Machine-learning estimates for materials that may not exist (not calculations):

crystal	symmetry	case	theory	result
Ti4N3	I4/mmm	(211) surface	ML-RPBE	adsorption energy of O by RPBE -2.8 eV
Hf3Ta6AlPd18Au8(010) slab	Pmmn	-	an ML model of the study of adsorption in HSE06+D4 (starting from r2SCAN's structures)	adsorption energy of O by HSE06+D4 0.1 eV